Machine-learning estimates (not simulated directly):

| compound | method | valence offset (film less substrate) [eV] |
|---|---|---|
| Fd-3m ZnCr2O4(110) on Pm-3m CsBr(110) | ML-r2SCAN+rVV10 with HSE06 band edges | 0.38 |